Machine-learning estimates, not calculations

crystal  space group  system  functional  remark  result
4H-SiC  -  Na_Si-Na_i complex  surrogate HSE06  -  pair binding energy (Na_Si(0) + Na_i(+1) → Na_Si–Na_i(+1)) 0.71 eV
monoclinic HfO2  -  substitutional Mo on the Hf site and W at a site normally held by Hf side by side  estimated HSE06  shallow levels aren't counted  energy of the +1/0 transition above the valence band top 3.52 eV
monoclinic ZrO2  -  Be on Zr's site next to interstitial H  surrogate HSE06  -  binding energy evaluated at the host's own trapped hole's level 0.48 eV
zinc-blende ZnTe  -  B on Zn's site next to C on Zn's site  estimated HSE06  -  energy lowering upon pairing, B_Zn(+1) + C_Zn(-2) → B_Zn–C_Zn(-1) 0.93 eV
SiGe, ordered as zinc blende (the real alloy is random)  -  complex of a H atom at an interstitial site and an extra, interstitial Mn atom  estimated HSE06  -  charge-neutral pair binding energy 1.86 eV
wurtzite AlN  -  As at a N site paired with Si substituting for Al  estimated HSE06  -  binding energy in the neutral charge state 0.48 eV
α-quartz SiO2  -  antimony at a silicon site paired with a V_O vacancy  ML-estimated HSE06  -  binding energy (positive if they attract) (Sb_Si(+1) + v_O(0) → Sb_Si–v_O(+1)) 2.46 eV
hafnon, HfSiO4  -  C on Hf's site next to Mg on Hf's site  ML-HSE06  -  binding energy (positive if they attract) (C_Hf(+1) + Mg_Hf(0) → C_Hf–Mg_Hf(+1)) 1.27 eV
silicon  -  Fe_i interstitial beside a Cu_i interstitial  estimated HSE06  -  binding energy with pair and constituents neutral 0.42 eV
rutile SnO2  P42/mnm  V_O-Cr_i pair  surrogate HSE06  -  binding energy (positive if they attract) (v_O(+2) + Cr_i(+1) → v_O–Cr_i(+3)) 0.1 eV
zinc-blende GaP  -  N interstitial in charge state -1  ML-estimated r2SCAN  -  migration enthalpy 1.42 eV
bulk 2H-WS2  -  substitutional Lu on the W site paired with the Re_W substitutional defect at nearest-neighbour distance  surrogate HSE06  -  E_B (neutral) 1.55 eV
bixbyite In2O3  -  V_In-Fe_i complex  ML-HSE06  -  binding energy (positive if they attract) (v_In(0) + Fe_i(+1) → v_In–Fe_i(+1)) 3.56 eV
zinc-blende GaAs  -  O_As-Re_Ga complex  surrogate HSE06  shallow levels aren't counted  transition level above valence band (+1/0) 0.91 eV
θ-Al2O3  -  Al vacancy in the first coordination shell of the Be-on-Al substitution  ML-HSE06  shallow levels aren't counted  thermodynamic charge transition level (+1/0) from the valence band 0.76 eV
diamond-cubic Ge  Fd-3m  Cl_i-K_i complex  estimated HSE06  -  binding energy (positive if they attract) (between neutral defects) 0.41 eV
Co  P63/mmc  O on Co moving with a neighbouring V_Co, hcp  surrogate r2SCAN  -  diffusion barrier 0.77 eV
β-Ga2O3  -  1NN complex of one Sb atom in place of a host Ga atom with substitutional Al on the Ga site  estimated HSE06  -  binding energy (positive if they attract) (Al_Ga(0) + Sb_Ga(0) → Al_Ga–Sb_Ga(0)) 0.04 eV
crystalline InGaZnO4, with Ga and Zn ordered in rows  -  substitutional As on the In site in the first coordination shell of Zn occupying one Ga site  ML-estimated HSE06  -  complex binding energy, As_In(+2) + Zn_Ga(0) → As_In–Zn_Ga(+2) 0.22 eV
zinc-blende InP  -  Re-on-In substitution and C on the P sublattice side by side  estimated HSE06  shallow levels aren't counted  distance of the +1/0 level below the conduction band 0.38 eV
fluorite CaF2  -  C_Ca substitution paired with a F vacancy  ML-predicted HSE06  shallow levels aren't counted  transition level above valence band (+3/+1) 4.58 eV
rhombohedral YOF  -  Sn interstitial in the 0 charge state  ML-predicted HSE06  -  diffusion barrier 1.33 eV
rhombohedral perovskite LaAlO3  -  single Re atom replacing Al as a nearest neighbour of the Sr-on-La substitution  surrogate HSE06  -  binding energy of the +2 complex 0.5 eV
argutite (germanium oxide)  -  complex formed by a Si atom occupying an O lattice site and the vanadium interstitial  ML-predicted HSE06  -  pairing energy (isolated defects minus complex) for (Si_O–vanadium_i)•••••••• from Si_O••••• + vanadium_i••• -2.72 eV
rock-salt MgO  -  Ge at a site normally held by Mg next to La substituting for Mg  ML-HSE06  -  binding energy of the +1 complex 0.25 eV
Si3N4  -  interstitial Zn in the 0 charge state, β-phase  ML-predicted HSE06  -  migration barrier 0.15 eV
wurtzite GaN  -  1NN complex of the F_i defect with the Ga_i defect  ML-HSE06  -  binding energy at E_F = the conduction band's bottom 1.11 eV
A-type La2O3  -  F_O-Li_La complex  ML-HSE06  shallow levels aren't counted  thermodynamic charge transition level (-1/-3) from the valence band 5.21 eV
cubic BAs  F-43m  As_B-F_As complex  estimated HSE06  -  equilibrium binding energy at the conduction band's bottom 2.98 eV
orthorhombic Si2N2O  -  Ni atom occupying a Si site beside a F_N substitution  surrogate HSE06  shallow levels aren't counted  transition level above valence band (+1/0) 1.55 eV
CdTe  F-43m  silicon migration by the interstitial mechanism, zinc-blende, charge +2  ML-estimated r2SCAN  -  migration barrier 0.67 eV
C  -  Bi_C–V_C complex with charge +1, diamond-cubic  surrogate HSE06  -  hopping barrier for long-range diffusion 11.59 eV